Estimates, from a fitted model

# ML-estimated highest zone-centre phonon frequency [cm⁻¹]; ML-estimated formation enthalpy [eV/atom]
KZnCl3 is 316 -1.8
Cd2Sn2SeS3 is 281 -0.55
PbY2Ge3O10 is 872 -2.5
tetragonal CuH4Pb2I2O4 [No. 99] is 2916 -1.0
CdGa1.84Al0.16Se4 is 324 -0.77
orthorhombic Ca0.66Tb1.34CoO4 [No. 64] is 710 -2.9
V2ZnSn6O10F4 is 830 -2.1
La3B2H15S3N8 is 3409 -0.75